Compound  Theory  Remark  Electron barrier [eV]
Ti2In5/Ge(111) Schottky junction  ML-r²SCAN with HSE06 band edges  this method failed a lab check  0.60
ZrRu2 on Ge(001)  ML-r²SCAN with HSE06 band edges  this method failed a lab check  0.45